# Predictions of a model fitted to DFT for real and hypothetical materials (not simulated directly)

When a (01-12) slab of Rb2NaRhH6 [P-3m1] (from the bulk band edges) is calculated with ML-HSE06 hybrid DFT, the ionization potential is 5.18 eV.

We ran ML-HSE06 hybrid DFT on a (010) slab of Bi3InO6 [Cmc2_1] (from the bulk band edges) and found that its ionization potential is 6.56 eV.

We ran ML-r²SCAN+rVV10 on a (100) slab of Al4BiAs3 [P-43m] (from the bulk band edges) and found that its ionization potential is 5.38 eV.

When the (102) surface of FeGa2Al [P-421m] (from the bulk band edges) is calculated with ML-r2SCAN meta-GGA, the ionization potential is 4.64 eV.

When a (001) slab of MgHfS3 [Pnma] (from the bulk band edges) is calculated with ML-r2SCAN meta-GGA, the ionization potential is 6.47 eV.

We ran ML-HSE06 hybrid DFT on a (-112) slab of AgTbP2S6 [P-1] (from the bulk band edges) (remark: 4f levels left out) and found that its ionization potential is 6.60 eV.

When a (121) slab of Mg4MnTe4Se [I-4] (from the bulk band edges) is calculated with ML-r²SCAN+rVV10, the ionization potential is 6.06 eV.

When a (010) slab of BaAs8 [P-1] (from the bulk band edges) is calculated with ML-r2SCAN meta-GGA, the ionization potential is 4.29 eV.

We ran ML-HSE06 hybrid DFT on a (001) slab of Li2BaGeO4 [I-42m] (from the bulk band edges) and found that its ionization potential is 5.51 eV.

We ran ML-HSE06 hybrid DFT on the (010) surface of Tl2HfO5 [Cmcm] (from the bulk band edges) and found that its ionization potential is 7.73 eV.

We ran ML-HSE06 hybrid DFT on the (100) surface of Cu2MgGeTe2Se2 [C2] (from the bulk band edges) and found that its ionization potential is 5.13 eV.

We ran ML-HSE06 hybrid DFT on a (101) slab of Sr4ScNbO8 [Cmmm] (from the bulk band edges) and found that its ionization potential is 5.17 eV.

We ran ML-HSE06 hybrid DFT on a (10-11) slab of Ba3La4O9 [R32] (from the bulk band edges) and found that its ionization potential is 4.88 eV.

We ran ML-r2SCAN meta-GGA on the (10-1) surface of C13H15Cl2NO [P21] (from the bulk band edges) and found that its ionization potential is 5.75 eV.

We ran ML-HSE06 hybrid DFT on a (10-12) slab of CaMnO3 [P6_3/mmc] (from the bulk band edges) and found that its ionization potential is 7.28 eV.

When a (011) slab of TaOSr [P2_1/c] (from the bulk band edges) is calculated with ML-r2SCAN meta-GGA, the ionization potential is 2.52 eV.